compound, theory, remark, work of separation [J/m²]
film of Mo3Te4 (10-11) on Ag2BaSnSe4 (001), ML-r2SCAN+rVV10, this method failed a lab check, 0.44
Fm-3m PbTe(100) on F-43m NbRuSb(110), ML-r2SCAN+rVV10, this method failed a lab check, 1.51